compound, symmetry, method, DOS(E_F) [per eV per atom]
Au3In4Sr2, "P-62m, #189", ML-r²SCAN, 0.412
Au23GeY6, "Fm-3m, #225", ML-r²SCAN, 0.381